Estimates from a network trained on simulations for possibly hypothetical materials.

Within ML-r2SCAN+rVV10, amorphous 38.2B2O3·14.5Al2O3·26TiO2·21.4MgO (remark: a learned potential made the glass) is found to have a formation energy of -2.85 eV/atom.
amorphous Fe91Co9 was studied in ML-r2SCAN meta-GGA (remark: a learned potential made the glass), where its formation energy equals 0.10 eV/atom.
Within ML-r2SCAN meta-GGA, amorphous Co72P21Nb7 (remark: a learned potential made the glass) is found to have a formation energy of -0.17 eV/atom.
Within ML-r2SCAN meta-GGA, amorphous Hf76Co24 (remark: a learned potential made the glass) is found to have a formation energy of -0.07 eV/atom.